These calculated values have been blurred a little, so none is exact

{"compound": "HfZrO₄", "space_group": "Pc, No. 7", "system": "Y_Hf-Ti_Hf pair, alloy with ordered site occupancy", "method": "approximate hybrid DFT (HSE06)", "remark": "the host may rearrange around Ti_Hf–Y_Hf(+1)", "E_b (positive = bound) for Ti_Hf⁺¹ + Y_Hf⁰ → (Ti_Hf–Y_Hf)⁺¹ [eV]": 0.55}
{"compound": "alpha-Al2O3", "space_group": "R-3c", "system": "Ca on Al's site next to Ge on Al's site", "method": "approximate hybrid DFT (HSE06)", "E_b (positive = bound) for Ca_Al⁻¹ + Ge_Al⁺¹ → (Ca_Al–Ge_Al)⁰ [eV]": 0.64}
{"compound": "diamond cubic Si", "system": "Clᵢ-C_Si pair", "method": "approximate hybrid DFT (HSE06)", "E_b (positive = bound) for C_Si⁰ + Clᵢ⁰ + e⁻ → (C_Si–Clᵢ)⁻¹ [eV]": 0.24}
{"compound": "monoclinic HfO₂", "space_group": "P2₁/c, No. 14", "system": "Mg_Hf-In_Hf pair", "method": "approximate hybrid DFT (HSE06)", "remark": "the host may rearrange around In_Hf–Mg_Hf(+2); the host may rearrange around In_Hf(+1); the host may rearrange around Mg_Hf(+1)", "E_b (positive = bound) for In_Hf⁺¹ + Mg_Hf⁺¹ → (In_Hf–Mg_Hf)⁺² [eV]": 0.41}
{"compound": "4H-SiC", "space_group": "P63mc", "system": "Be on Si's site next to Ti on Si's site", "method": "approximate hybrid DFT (HSE06)", "E_b (positive = bound) for Be_Si⁰ + Ti_Si⁰ → (Be_Si–Ti_Si)⁰ [eV]": 0.05}
{"compound": "α-quartz SiO₂", "system": "Fᵢ-C_Si pair", "method": "approximate hybrid DFT (HSE06)", "remark": "C_Si–F_i(+1) can rearrange into a lower defect; C_Si–F_i can rearrange into a lower defect; F_i(+1) can rearrange into a lower defect; F_i can rearrange into a lower defect", "E_b (positive = bound) for C_Si⁰ + Fᵢ⁺¹ → (C_Si–Fᵢ)⁺¹ [eV]": 1.94}
{"compound": "hexagonal BN", "system": "Hᵢ-C_N pair", "method": "approximate hybrid DFT (HSE06)", "remark": "C_N–H_i(-2) is lower with its parts further apart", "E_b (positive = bound) for C_N⁻¹ + Hᵢ⁻¹ → (C_N–Hᵢ)⁻² [eV]": -0.85}
{"compound": "monoclinic ZrO2", "space_group": "P21/c", "system": "Al on Zr's site next to F on O's site", "method": "approximate hybrid DFT (HSE06)", "E_b (positive = bound) for Al_Zr⁻¹ + F_O⁺¹ → (Al_Zr–F_O)⁰ [eV]": 0.87}